compound & space group & system & theory & remark & result \\
\hline
antifluorite beryllium carbide & - & beryllium-site gold (Au$_\text{Be}$) & ML-r²SCAN with HSE06 band edges & further charges may be stable & charge-state transition level (+1/0) referenced to the VBM 0.55 eV \\
DyFe2N2 & C2/m & neutral N vacancy, N-rich & ML-DFT (r2SCAN) & - & formation energy 1.99 eV \\
Ga$_{0.75}$Al$_{0.25}$N/ZnO interface, pseudomorphic on Al$_{0.125}$Ga$_{0.875}$N(0001) & - & - & ML-HSE06 + SOC & this method failed a lab check & barrier height for electrons going from the first layer to the second layer -0.69 eV \\
Eu/3C-SiC(100) stack & - & - & ML-r²SCAN with HSE06 band edges & this method failed a lab check & E$_c$ − E$_F$ at the interface 0.48 eV \\
amorphous Hf69Co31 oxide & - & - & ML-r²SCAN+rVV10 & a learned potential made the glass & density ρ 8.68 g cm⁻³ \\
triclinic YWO$_4$ & P$\bar{1}$, No. 2 & - & ML-r²SCAN, quasi-harmonic to first order & - & r²SCAN orientation-averaged coefficient of linear thermal expansion at room temperature 5.0 ppm/K \\
triclinic C$_{16}$H$_{20}$Br$_6$N$_6$O$_2$Re & P$\bar{1}$, No. 2 & - & ML-DFT (r2SCAN) & - & K$_0$ 12.5 GPa \\
triclinic C$_{14}$H$_{11}$NO$_4$S & P$\bar{1}$, No. 2 & - & ML-r²SCAN+rVV10 & - & effective mass of a hole (m*$_h$) 9.1 m_e \\
triclinic V(ClH$_2$SO$_3$)$_2$·4H$_2$O & P$\bar{1}$, No. 2 & - & ML-r²SCAN+U+rVV10 & - & conduction-band effective mass 19.3 m_e \\
trigonal AlGeP & P3m1, No. 156 & phosphorus-site oxygen (O$_\text{P}$) & ML-r²SCAN with HSE06 band edges & further charges may be stable & charge-state transition level (0/−1) referenced to the VBM 0.53 eV \\
monoclinic LuBiCl$_6$ & C2, No. 5 & - & ML-r²SCAN+rVV10 & - & modulus of rigidity (G) 6.0 GPa \\
KTiI4 & P2/m & - & ML-r²SCAN+U+rVV10 & - & conduction-band effective mass 7.1 m_e \\
monoclinic lead diselenite & C2/c, No. 15 & - & ML-hybrid DFT (HSE06) & - & predicted energy band gap 4.20 eV \\
monoclinic GaAlO$_3$ & C2/m, No. 12 & aluminum-site magnesium (Mg$_\text{Al}$) & ML-hybrid DFT (HSE06) & further charges may be stable & charge-state transition level (0/−1) referenced to the VBM 0.70 eV \\
KNbO$_3$/LaAlO$_3$ interface, pseudomorphic on AgNb$_{0.75}$Sb$_{0.25}$O$_3$(001) & - & - & an ML model of a dielectric-dependent hybrid + SOC & this method failed a lab check & barrier height for holes going from the first layer to the second layer -0.04 eV \\
monoclinic ordered Ba$_{0.5}$Sr$_{0.5}$As$_2$Pd$_5$ & Pc, No. 7 & - & ML-DFT (r2SCAN) & - & formation energy from the elements -0.62 eV/atom \\
trigonal NaGeS & P$\bar{3}$m1, No. 164 & neutral sulfur vacancy defect (Vac$_\text{S}$), S-rich & ML-r²SCAN+rVV10 & - & formation energy 2.67 eV \\
tetragonal GeTiO$_4$ & I4$_1$/a, No. 88 & hydrogen at an interstitial site (H$_\text{i}$), in the growth that favours it most & ML-r²SCAN with HSE06 band edges & further charges may be stable & defect formation enthalpy with the Fermi energy at midgap 0.26 eV \\
Y3HoIn2B6O18 & Pmm2 & - & ML-r²SCAN0 & - & optical dielectric constant 3.14 \\
monoclinic Hf$_9$Al$_4$B$_{12}$Ir$_4$ & Pm, No. 6 & - & ML-r²SCAN, quasi-harmonic to first order & - & r²SCAN orientation-averaged coefficient of linear thermal expansion at room temperature 6.4 ppm/K \\
monoclinic La$_2$PtRh$_3$As$_4$ & C2, No. 5 & - & ML-hybrid DFT (HSE06) & - & predicted energy band gap 0.00 eV \\
Li2SnCl6 & P-31m & (10-11) surface & ML-r²SCAN+rVV10 & - & ionization energy 8.14 eV \\
tetragonal TiTaB$_4$ & I4/mmm, No. 139 & - & ML-DFT-PBEsol & - & electrical resistivity at 300 K 6.6 μΩ cm \\
Ca2PbS3 & Cmcm & - & ML-DFT (r2SCAN) & - & modulus of rigidity (G) 30.7 GPa \\
cubic LaMn$_3$V$_4$O$_{12}$ & Im$\bar{3}$, No. 204 & - & ML-hybrid DFT (HSE06) & - & predicted energy band gap 1.05 eV \\
monoclinic NiRh$_2$ & C2/m, No. 12 & - & ML-DFT (r2SCAN) & - & modulus of rigidity (G) 116 GPa \\
PdTe on In2AsP(110) & - & - & ML-DFT (r2SCAN) & - & interfacial energy 0.47 J/m^2 \\
Zr12Zn2Co3Rh17 & P63/mmc & - & ML-DFT (r2SCAN) & - & predicted energy band gap 0.00 eV \\
tetragonal CuZn$_2$InSe$_4$ & I$\bar{4}$2m, No. 121 & - & ML-DFT (r2SCAN) & - & average lattice thermal conductivity κ$_L$ at room temperature without isotope scattering (Boltzmann transport equation, r2SCAN) 8.8 W m⁻¹ K⁻¹ \\
1L-ZrSe$_2$ contacted by TiS$_2$ & - & - & ML-r²SCAN+rVV10 with HSE06 band edges & this method failed a lab check & E$_c$ − E$_F$ at the interface 0.88 eV \\
GaAs/InAs on GaSb(001) & - & - & ML-HSE06 + SOC & this method failed a lab check & barrier height for holes going from the first layer to the second layer 0.32 eV \\
orthorhombic Mg$_2$Al$_2$O$_5$ & Ima2, No. 46 & oxygen-site chlorine (Cl$_\text{O}$), in the growth that favours it most & ML-r²SCAN with HSE06 band edges & further charges may be stable & defect formation enthalpy with the Fermi energy at midgap 1.81 eV \\